Estimated by a model fitted to DFT

Formula, Method, Remark, Result
film of Cmcm BaPd (111) on P6₃/mmc Co (0001), ML-r2SCAN+rVV10, -, ideal work of separation (W_sep) 2.06 J m-2
film of P6₃/mmc MoS₂ (0001) on P3₁21 AlPO₄ (10-10), ML-r2SCAN+rVV10, -, ideal work of separation (W_sep) 0.21 J m-2
film of C2/m TaAs₂ (20-1) on P6/mmm YbSi₂ (11-21), ML-r2SCAN+rVV10, -, ideal work of separation (W_sep) 1.63 J m-2
film of I-42d CdSnP₂ (110) on I-42m Cu₂ZnSiTe₄ (110), ML-r2SCAN+rVV10, -, ideal work of separation (W_sep) 0.86 J m-2
P63/mcm Zr5Si3(0001) on P63/mmc Tc(0001), ML-r2SCAN+rVV10, -, ideal work of separation (W_sep) 4.26 J m-2
Tl (0001)/ThO₂ (110), ML-r2SCAN+rVV10, this method failed a lab check: a work of adhesion's change between two substrates, separation work 0.63 J m-2
P4/mmm TaRu(101) on P42/mnm Ti2N(210), ML-r2SCAN+rVV10, -, ideal work of separation (W_sep) 4.1 J m-2
P63/mmc NiSb(10-10) on I41/amd BaCu2O2(100), ML-r2SCAN+rVV10, this method failed a lab check: work of separation, ideal work of separation (W_sep) 0.87 J m-2
Li (110)/CaMoO₄ (112), ML-r2SCAN+rVV10, this method failed a lab check: a work of adhesion's change between two substrates, separation work 1.31 J m-2
Sr(111) on Na2O(110) (antifluorite structure), ML-r2SCAN+rVV10, this method failed a lab check: a work of adhesion's change between two substrates, separation work 1.02 J m-2
film of P4₂/mnm CrO₂ (100) on Pnma Co₂Si (100), ML-r2SCAN+rVV10, -, ideal work of separation (W_sep) 2.34 J m-2
film of Fm-3m Cu (111) on Pnma SrCaSn (100), ML-r2SCAN+rVV10, this method failed a lab check: work of separation, ideal work of separation (W_sep) 1.28 J m-2
film of P6₃22 Ni₃N (0001) on Im-3m Nb (111), ML-r2SCAN+rVV10, -, ideal work of separation (W_sep) 5.2 J m-2
TiAl(101) on Ga-ended Ti2GaC(0001) (211 MAX structure), ML-r2SCAN+rVV10, "this method has passed no lab check, and failed one on pairs that react", separation work 3.27 J m-2
Zr (0001)/HfN (110), ML-r2SCAN+rVV10, "this method has passed no lab check, and failed one on pairs that react", separation work 4.1 J m-2
I4/mmm Ba2PbO4(110) on F-43m BN(110), ML-r2SCAN+rVV10, -, ideal work of separation (W_sep) 1.77 J m-2
film of Fm-3m Rh₂P (100) on Fm-3m RbF (100), ML-r2SCAN+rVV10, this method failed a lab check: work of separation, ideal work of separation (W_sep) 0.61 J m-2
film of P6₃/mmc Ru (10-10) on Fm-3m CaTe (100), ML-r2SCAN+rVV10, this method failed a lab check: work of separation, ideal work of separation (W_sep) 1.63 J m-2
film of P6₃mc AlN (11-20) on P2₁/m TiS₃ (001), ML-r2SCAN+rVV10, -, ideal work of separation (W_sep) 0.43 J m-2
P63/mmc Ti2AlC(0001) on R-3m Sr3P2O8(0001), ML-r2SCAN+rVV10, this method failed a lab check: work of separation, ideal work of separation (W_sep) 0.65 J m-2
film of Pm-3m TiTc (100) on P4/nmm HfSiS (001), ML-r2SCAN+rVV10, -, ideal work of separation (W_sep) 2.19 J m-2
Sb (0001)/KCl (110), ML-r2SCAN+rVV10, this method failed a lab check: a work of adhesion's change between two substrates, separation work 0.21 J m-2
Fm-3m Cu(100) on Pmn21 Cu2HgSiS4(010), ML-r2SCAN+rVV10, this method failed a lab check: work of separation, ideal work of separation (W_sep) 1.2 J m-2
Fd-3m Si(100) on P4/nmm AcOCl(001), ML-r2SCAN+rVV10, -, ideal work of separation (W_sep) 0.49 J m-2
film of Im-3m Nb (110) on Cmc2₁ Y₃GaO₆ (110), ML-r2SCAN+rVV10, this method failed a lab check: work of separation, ideal work of separation (W_sep) 1.46 J m-2
Fm-3m HfB12(100) on Pm-3m YAg(100), ML-r2SCAN+rVV10, -, ideal work of separation (W_sep) 4.17 J m-2
P63/mmc AuSn(0001) on P4/nmm BiOF(001), ML-r2SCAN+rVV10, this method failed a lab check: work of separation, ideal work of separation (W_sep) 0.34 J m-2
film of P-4m2 AlGaAs₂ (100) [zincblende (110)] on Pmn2₁ Ag₃PS₄ (100), ML-r2SCAN+rVV10, -, ideal work of separation (W_sep) 0.56 J m-2
film of Pm-3m LaZn (111) on Pnma Ca₂Sn (100), ML-r2SCAN+rVV10, this method failed a lab check: work of separation, ideal work of separation (W_sep) 1.31 J m-2
Fm-3m Mg2Si(111) on P63/mmc Na3As(0001), ML-r2SCAN+rVV10, -, ideal work of separation (W_sep) 0.66 J m-2
film of Fd-3m TiW (111) [bcc (111)] on Fm-3m Th (111), ML-r2SCAN+rVV10, -, ideal work of separation (W_sep) 3.45 J m-2
Cu(001) on VN(001) (rock salt structure), ML-r2SCAN+rVV10, "this method has passed no lab check, and failed one on pairs that react", separation work 1.87 J m-2